Neural-network predictions

ML-r²SCAN run on Cu2CdSiSeS3 (Cm) finished: shear modulus G = 29.4 GPa
ML-r²SCAN run on Nb3Ge–GaP(001) interface finished: interface energy per unit area = 0.25 J/m²
ML-HSE06 with spin–orbit coupling run on In0.125Ga0.875As0.8125P0.1875/GaAs0.9375P0.0625 on In0.25Al0.75P(001) (remark: this method failed a lab check) finished: ΔE_c (GaAs0.9375P0.0625 relative to In0.125Ga0.875As0.8125P0.1875) = 0.09 eV
ML-r2SCAN+rVV10 run on Bi (bismuth) (R-3m, #166), single silicon impurity atom finished: solution enthalpy referenced to the pure solute element = 1.23 eV
ML-r²SCAN run on CsSiB3O7 (P21, #4), (001) slab finished: ionization potential (IP) = 5.65 eV
ML-r2SCAN+rVV10 with HSE06 band edges run on Mo(110) on Cu2O(111) (cuprite structure) finished: n-type barrier height = 0.98 eV
ML-r²SCAN run on Cs4WS5 (P21, #4) finished: ε_s = 7.6
ML-r2SCAN+rVV10 run on KBr(001) with an Al3Sc(111) overlayer (remark: this method failed a lab check) finished: reversible work per unit area to separate the interface into two free surfaces = 0.33 J/m²
ML-HSE06 with spin–orbit coupling run on Cd0.8125Zn0.1875Se/Zn0.1875Cd0.125Mg0.6875Se on a (110) InP substrate (remark: this method failed a lab check) finished: ΔE_v (Zn0.1875Cd0.8125Se relative to Zn0.1875Cd0.125Mg0.6875Se) = 0.66 eV
ML-r²SCAN run on Cu3Ga (Pmmn, #59), neutral missing Ga atom, gallium-rich environment finished: formation energy = 1.51 eV
ML-r2SCAN+D3 run on amorphous Ga32Si12Se35S21 (remark: a learned potential made the glass) finished: per-atom formation energy = -0.57 eV atom⁻¹
ML-HSE06, on the structure from r2SCANh run on CaSnP2 (I-42d, #122) finished: optical dielectric constant ε_∞ calculated with HSE06 = 7.61
ML-r2SCAN with HSE06's shift run on P–S glass (42 at.% P and 58 at.% S) (remark: a learned potential made the glass; this method failed a lab check) finished: predicted Tauc gap = 2.57 eV
ML-r²SCAN run on Sc in Al at 750 K finished: grain boundary segregation free energy = -0.36 eV
ML-HSE06 with spin–orbit coupling run on Ga0.5In0.5P/In0.375Ga0.625As0.5625P0.4375 on a (001) AlSb substrate (remark: this method failed a lab check) finished: ΔE_c (In0.375Ga0.625As0.5625P0.4375 relative to In0.5Ga0.5P) = -0.19 eV
ML-r²SCAN run on Al0.45Si0.41La0.14Ox glass (remark: a learned potential made the glass) finished: ε(0) = 8.4
ML-r2SCAN+rVV10 run on PdIn6Sn2 (Amm2) finished: shear modulus G = 13.7 GPa
ML-HSE06 run on RuBrCl2 (Ama2) finished: predicted energy band gap = 0.97 eV
ML-r2SCANh run on MgCoSn2V3(PO4)6 (P1, #1) (remark: without LO-TO splitting) finished: highest phonon wavenumber at q = 0 (without LO–TO splitting) = 1214 cm^-1
an ML model of the study of adsorption in HSE06 (starting from r2SCAN's structures) run on Co3MnSe4 (P-43m, #215), (210) slab finished: HSE06 adsorption energy of CO = -0.97 eV
ML-r2SCAN+rVV10 run on NaIn4GeSb3 (P-43m, #215) finished: bulk modulus K = 42.4 GPa
ML-r²SCAN run on SmY2Ge13Os4 (P3m1) (remark: 4f levels left out) finished: predicted energy band gap = 0.00 eV
ML-HSE06 run on Ca2TiSn2O8 (C2/m, #12), (001) slab, from the bulk band edges finished: ionization potential (IP) = 7.23 eV
ML-r2SCAN+rVV10 run on cubic HfB12(100) on a cubic TiW(110) [bcc (110)] substrate, coincidence cell 4 (remark: this method failed a lab check) finished: work per unit area to separate the interface into two free surfaces = 5.51 J/m²
ML-r²SCAN run on BaCaGeO4 (P21/m) finished: effective mass of electrons = 0.47 m_e
ML-r²SCAN run on SrAlTiS4 (Imma, #74) finished: predicted energy band gap = 0.23 eV
ML-HSE06 run on KGaSbH (P3m1, #156) finished: predicted energy band gap = 1.48 eV
ML-r2SCAN+rVV10 run on CsCl-type SmRh(111) on a tetragonal HfO2(001) substrate (remark: this method failed a lab check) finished: work per unit area to separate the interface into two free surfaces = 1.79 J/m²
ML-r²SCAN run on ordered Ge0.25Si0.75C (I-42m, #121) finished: shear modulus G = 191 GPa
ML-r²SCAN run on ordered Ba2.625Sr0.375In2.625Ga0.375Ge2Bi (P4mm, #99) finished: bulk modulus K = 35.3 GPa
ML-r2SCAN+rVV10 run on fcc Cu(111) on a monoclinic ZnAs2(100) substrate (remark: this method failed a lab check) finished: work per unit area to separate the interface into two free surfaces = 1.41 J/m²
ML-r2SCAN+rVV10 run on BaAl2Se4 (Cccm, #66) (remark: without LO-TO splitting) finished: highest phonon wavenumber at q = 0 (without LO–TO splitting) = 432 cm^-1